# Properties predicted by machine learning for known or invented materials

| formula | symmetry | theory | average electron effective mass [m_e] |
|---|---|---|---|
| Fe2Co4Ni3Pd3O18 | Cmmm | ML-r²SCAN+U | 2.26 |
| LiBaAl3N4 | P-1 | ML-DFT (r2SCAN) | 0.83 |